Surrogate-model predictions

{"compound": "Ti2GaC(10-10) [P63/mmc] with a HfMo2(110) [Fd-3m] overlayer", "method": "ML-predicted r2SCAN+rVV10", "work of separation W_sep [J m⁻²]": 3.53}